ML-r2SCAN meta-GGA predicts that ZnBe3Se4 (P-43m) (at 300 K) has a monoisotopic lattice thermal conductivity of 33 W/m-K.
ML-r2SCAN with hybrid band edges predicts that InAs covered by Mg0.6Sc0.4O1.2 (remark: a learned potential made the glass; this method failed a lab check) has a ΔE_c (insulator relative to the semiconductor) of 3.24 eV.
ML-r2SCAN+rVV10 gives KAlTe2 (I4/mcm) a rigidity modulus of 15.6 GPa.
ML-r2SCAN meta-GGA gives Sr2Zn7 (Cmcm) a bulk modulus B_0 of 53 GPa.
ML-HSE06 with spin–orbit coupling gives In0.1875Al0.8125As0.6875P0.3125/AlAs0.75P0.25 on AlAs(001) (remark: this method failed a lab check) a ΔE_v (first layer relative to the second layer) of 0.08 eV.
ML-r2SCAN meta-GGA gives Ti5ZrO6 (P-62m) a bulk modulus B_0 of 223 GPa.
an ML model of a dielectric-dependent hybrid with spin–orbit coupling gives the β-In0.25Ga1.75O3/β-Al0.25In0.25Ga1.5O3 interface grown on β-Ga2O3(010) (remark: this method failed a lab check) a ΔE_v (first layer relative to the second layer) of -0.05 eV.
an ML model of a learned potential predicts that amorphous Ga0.11Ge0.24Te0.65 has a ρ of 5.28 g/cm3.
ML-BEEF-vdW, on RPBE's structures predicts that the GaAu8Ag2 (10-12) surface (P63/mmc) has an adsorption energy ΔE_ads of COOH calculated with the BEEF-vdW functional of -0.14 eV.
ML-HSE06 with spin–orbit coupling predicts that the In0.8125Al0.1875As0.625Sb0.375/Hg0.1875Cd0.8125S interface grown on InP(001) (remark: this method failed a lab check) has a ΔE_v (first layer relative to the second layer) of 1.65 eV.
ML-r2SCAN with HSE06 band edges gives the ZrAl3/Ge(110) metal-semiconductor junction (remark: this method failed a lab check) an electron injection barrier of 0.47 eV.
ML-r2SCAN+rVV10 predicts that Na3SiTe3 (P21/c) has an estimated band gap of 2.30 eV.
ML-r2SCAN meta-GGA predicts that Pt3Cu5GaZn9La6 (P4mm) has an estimated band gap of 0.00 eV.
ML-r2SCAN meta-GGA predicts that Ag2Li3NaSb2 (P-4m2) has an optical dielectric constant calculated with r2SCAN of 13.9.
ML-r2SCAN+rVV10 predicts that Nb(110) bonded to MgO(001) (remark: this method failed a lab check) has a work of separation of 0.89 J/m².
ML-r2SCAN meta-GGA predicts that amorphous SiMgYOxNy (Si:Mg:Y = 90:8:2, O:N = 61:39) (remark: a learned potential made the glass) has an estimated band gap including tail states of 3.52 eV.